Surrogate-model predictions

Compound; Method; Remark; Result
Pt(111) bonded to SiO2(110) (rutile structure); ML-predicted r2SCAN+rVV10; this method failed a lab check: a work of adhesion's change between two substrates; interface separation energy 0.7 J/m²
HoTl(110)/HfS2(0001); ML-predicted r2SCAN+rVV10; this method failed a lab check: work of separation; work of separation per unit area 1.3 J/m²